Estimates for ideal, clean interfaces

| Compound | Method | Remark | Work of separation [J/m²] |
|---|---|---|---|
| hexagonal NdGa2(10-11) on a rhombohedral RbHoSe2(0001) substrate | estimated r2SCAN+rVV10 | this method failed a lab check: work of separation | 0.34 |